Approximate values from a learned model for materials that may not exist (not calculations).

At the ML-HSE06 with spin–orbit coupling level, GaSb/InAs0.25P0.75 on InP(001) (remark: this method failed a lab check) shows an electron barrier from the first layer into the second of -0.66 eV.